# Neural-network predictions for possibly hypothetical materials (not calculations)

[ML-r²SCAN+rVV10 with HSE06 band edges] R-3m NaYS2(0001) on P63mc ZnO(11-20): valence band offset of NaYS2 with respect to ZnO = 1.05 eV